Neural-network predictions for possibly hypothetical materials (not calculations)

When a dilute Cr solute in C (space group P63/mmc) is calculated with ML-r²SCAN+rVV10, the heat of solution with respect to the pure elemental solute is 5.00 eV.

When NbTaRuIr (space group Pmmm) is calculated with ML-r2SCAN, the predicted electronic band gap is 0.00 eV.

When a vanadium vacancy defect (Va<sub>V</sub>) in monoclinic magnesium vanadium oxide Mg<sub>2</sub>V<sub>2</sub>O<sub>7</sub> (space group P2<sub>1</sub>/c, No. 14) (in the growth that favours it most) is calculated with ML-r²SCAN with HSE06 band edges (remark: further charges may be stable), the formation energy ΔE<sub>f</sub> with the Fermi level at the center of the bandgap is 5.48 eV.

When an orthorhombic GeSe(100)/hexagonal GaN(11-20) stack is calculated with ML-r²SCAN+rVV10 with HSE06 band edges, the VBM of the film relative to the substrate is 1.40 eV.

We ran an ML model of a dielectric-dependent hybrid + spin-orbit coupling on β-AlGaO3/β-Al0.75In0.25GaO3 on β-Ga2O3(010) (remark: this method failed a lab check) and found that its CBM of the second layer relative to the first layer is -0.57 eV.

When a-Ge<sub>0.38</sub>Te<sub>0.33</sub>As<sub>0.2</sub>Sb<sub>0.09</sub> is calculated with ML-r²SCAN+rVV10 (remark: a learned potential made the glass), the ΔE<sub>form</sub> is 0.09 eV per atom.

We ran ML-r2SCAN on Co in Ti at 550 K and found that its free energy change per solute atom on segregation from the bulk to grain boundaries is -0.66 eV.

We ran ML-RPBE on the rhombohedral palladium niobium scandium nitride Pd<sub>2</sub>Nb<sub>5</sub>Sc<sub>2</sub>N<sub>6</sub>(0001) surface (space group R3m, No. 160) and found that its RPBE adsorption energy of H is -0.13 eV.